# Properties predicted by machine learning

With ML-HSE06 with spin-orbit coupling where it matters, over all directions, we obtain for PbSnO4 (I41md) (carriers: electrons) an electron effective mass of 0.180 electron masses.